These calculated values have been blurred a little, so none is exact.

Note on V_Y-mediated Zr_Y diffusion in Y₂O₃ (Ia3̄, cubic, bixbyite, 2- charge state): energy of the highest-lying transition state in which the impurity atom moves with approximate DFT-HSE06 is 3.5 eV.
System: Ta migration by the vacancy mechanism in HfO2 (P21/c, monoclinic, on Hf's site, paired with a vacancy of Hf, charge -3); functional: approximate DFT-HSE06; energy of the highest-lying transition state in which the impurity atom moves: about 3.3 eV.
Property: energy of the highest-lying transition state in which the impurity atom moves; system: V_Zn-mediated Sc_Zn diffusion in ZnS (F4̄3m, cubic, zinc-blende, 1- charge state); approximate DFT-r2SCAN value: 0.5 eV.
We report the approximate DFT-HSE06 energy of the highest-lying transition state in which the impurity atom moves for V_Zn-mediated Li_Zn diffusion in ZnO (P6₃mc, hexagonal, wurtzite, 3- charge state) (remark: The guest and the vacancy have formal charges of one sign, so they may repel, and be kept together only by the definition) as about 1.33 eV.
Using approximate DFT-HSE06, we find that the energy of the highest-lying transition state in which the impurity atom moves for W migration by the vacancy mechanism in SnO2 (P42/mnm, rutile, on Sn's site, paired with a vacancy of Sn, charge -2) is about 3.45 eV.
We report the approximate DFT-r2SCAN energy of the highest-lying transition state in which the impurity atom moves for V_Ca-mediated Cd_Ca diffusion in CaF₂ (Fm3̄m, cubic, fluorite-type, 2- charge state) as 2.02 eV.
The approximate DFT-HSE06 result for the energy of the highest-lying transition state in which the impurity atom moves of V_N-mediated P_N diffusion in AlN (P6₃mc, hexagonal, wurtzite, 1+ charge state) is about 4.01 eV.
Next is V_O-mediated Cl_O diffusion in HfSiO₄ (I4₁/amd, tetragonal, zircon-type, 3+ charge state), where approximate DFT-HSE06 puts the energy of the highest-lying transition state in which the impurity atom moves at about 3.5 eV.
What does approximate DFT-r2SCAN give for the energy of the highest-lying transition state in which the impurity atom moves of V_Ir-mediated Ag_Ir diffusion in Ir (Fm3̄m, cubic, fcc)? about 1.3 eV.
Checked the approximate DFT-r2SCAN energy of the highest-lying transition state in which the impurity atom moves for V_Zn-mediated In_Zn diffusion in ZnSe (F4̄3m, cubic, zinc-blende, 1- charge state) and got 1.09 eV.
In approximate DFT-r2SCAN, the energy of the highest-lying transition state in which the impurity atom moves associated with V_As-mediated Se_As diffusion in AlAs (F4̄3m, cubic, zinc-blende, 2+ charge state) (remark: The guest and the vacancy have formal charges of one sign, so they may repel, and be kept together only by the definition) is 2.24 eV.
Property: energy of the highest-lying transition state in which the impurity atom moves; system: As migration by the vacancy mechanism in AlN (P63mc, wurtzite, on N's site, paired with a vacancy of N, charge +1); approximate DFT-r2SCAN value: 3.93 eV.
Modelling V_Si-mediated As_Si diffusion in SiC (P6₃mc, hexagonal, 4H, 1+ charge state) (remark: The program warned of excitonic_instability at the lowest form or on the highest hop, so an electronic state may not be the lowest; At the highest saddle the closed shell isn't the lowest electronic state; If the spin changes on the way, to 2 unpaired electrons, the barrier in r2SCAN could be as low as 5.51 eV) with approximate DFT-r2SCAN, one finds that the energy of the highest-lying transition state in which the impurity atom moves is about 6.4 eV.
Approximate DFT-r2SCAN | V_Ta-mediated Ni_Ta diffusion in Ta (Im3̄m, cubic, bcc) | energy of the highest-lying transition state in which the impurity atom moves | about 1.35 eV
